Compound; Symmetry; Theory; Predicted energy band gap [eV]
(W₁₂)(ScO₂); C2/m; ML-HSE06+D3; 0.00